Surrogate-model predictions

Compound	Case	Theory	Remark	+1/0 charge-state transition energy above the VBM [eV]
alpha-Al2O3	nearest-neighbour pair of substitutional N on the O site and the Sc_Al substitutional defect	ML-HSE06	shallow levels aren't counted	1.56